* Ni(AsF6)2 in No. 2, 300 K: ML-r²SCAN+rVV10 90% quantile of the κL-weighted phonon frequency distribution 178 cm^-1
* ZnSiO3 in C2/c, at 300 K: ML-r2SCAN meta-GGA 90% quantile of the κL-weighted phonon frequency distribution 423 cm^-1
* Zn2Si2AsP3 in No. 5, 300 K: ML-r2SCAN meta-GGA 90% quantile of the κL-weighted phonon frequency distribution 97 cm^-1
* Lu(OH)2F in P21/m, at 300 K: ML-r²SCAN+rVV10 90% quantile of the κL-weighted phonon frequency distribution 164 cm^-1
* Ba2SrGa2P4 in C2/m, at 300 K: ML-r²SCAN+rVV10 90% quantile of the κL-weighted phonon frequency distribution 116 cm^-1
* LaGdS3 in No. 161, 300 K: ML-r2SCAN meta-GGA 90% quantile of the κL-weighted phonon frequency distribution 104 cm^-1
* NaSn2AsSe6 in No. 15, 300 K: ML-r²SCAN+rVV10 90% quantile of the κL-weighted phonon frequency distribution 90 cm^-1
* CsTmO2 in No. 166, 300 K: ML-r2SCAN meta-GGA 90% quantile of the κL-weighted phonon frequency distribution 168 cm^-1
* Ag2Ga2TeSe3 in C2, at 300 K: ML-r²SCAN+rVV10 90% quantile of the κL-weighted phonon frequency distribution 105 cm^-1
* RaBe(PO4)F in No. 9, 300 K: ML-r2SCAN meta-GGA 90% quantile of the κL-weighted phonon frequency distribution 469 cm^-1
* ZnScF5 in No. 15, 300 K: ML-r2SCAN meta-GGA 90% quantile of the κL-weighted phonon frequency distribution 331 cm^-1
* CsGa(CO3)2 in No. 148, 300 K: ML-r²SCAN+U 90% quantile of the κL-weighted phonon frequency distribution 218 cm^-1
* Cs5AuO2Br2 in No. 55, 300 K: ML-r²SCAN+rVV10 90% quantile of the κL-weighted phonon frequency distribution 86 cm^-1
* NiGaCr4O8 in No. 111, 300 K: ML-r2SCAN meta-GGA 90% quantile of the κL-weighted phonon frequency distribution 217 cm^-1
* CuMg2AlS4 in I-4, at 300 K: ML-r2SCAN meta-GGA 90% quantile of the κL-weighted phonon frequency distribution 103 cm^-1
* SrMn2(PO4)2 in No. 148, 300 K: ML-r²SCAN+U 90% quantile of the κL-weighted phonon frequency distribution 347 cm^-1
* CoSbS3 in No. 62, 300 K: ML-r2SCAN meta-GGA 90% quantile of the κL-weighted phonon frequency distribution 194 cm^-1
* RbHo2K3S5 in Cmcm, at 300 K: ML-r²SCAN+rVV10 90% quantile of the κL-weighted phonon frequency distribution 122 cm^-1
* CoIn(BO3)2 in No. 148, 300 K: ML-r2SCAN meta-GGA 90% quantile of the κL-weighted phonon frequency distribution 223 cm^-1
* Ra5Nb4O15 in No. 164, 300 K: ML-r2SCAN meta-GGA 90% quantile of the κL-weighted phonon frequency distribution 262 cm^-1
* La3CoS6 in No. 148, 300 K: ML-r2SCAN meta-GGA 90% quantile of the κL-weighted phonon frequency distribution 91 cm^-1
* HfMn5Co2Pb3O17 in No. 147, 300 K: ML-r²SCAN+U 90% quantile of the κL-weighted phonon frequency distribution 262 cm^-1
* Gd(SH)S in No. 14, 300 K: ML-r2SCAN meta-GGA 90% quantile of the κL-weighted phonon frequency distribution 104 cm^-1
* Ba2(O2)F2 in C2/m, at 300 K: ML-r2SCAN meta-GGA 90% quantile of the κL-weighted phonon frequency distribution 141 cm^-1
* SrCd4Se5 in No. 82, 300 K: ML-r²SCAN+rVV10 90% quantile of the κL-weighted phonon frequency distribution 73 cm^-1
* MnYO2 in P63/mmc, at 300 K: ML-r2SCAN meta-GGA 90% quantile of the κL-weighted phonon frequency distribution 156 cm^-1
* Sr7PbCu8O16 in No. 139, 300 K: ML-r²SCAN+U 90% quantile of the κL-weighted phonon frequency distribution 279 cm^-1
* GaAsO3 in No. 14, 300 K: ML-r2SCAN meta-GGA 90% quantile of the κL-weighted phonon frequency distribution 150 cm^-1
* EuSrAgO3 in P21/m, at 300 K: ML-r2SCAN meta-GGA 90% quantile of the κL-weighted phonon frequency distribution 132 cm^-1
* Pr2O2S in No. 164, 300 K: ML-r2SCAN meta-GGA 90% quantile of the κL-weighted phonon frequency distribution 132 cm^-1
* CuBe3AlO5 in No. 156, 300 K: ML-r2SCAN meta-GGA 90% quantile of the κL-weighted phonon frequency distribution 527 cm^-1
* In4Ge3Se12 in No. 227, 300 K: ML-r2SCAN meta-GGA 90% quantile of the κL-weighted phonon frequency distribution 72 cm^-1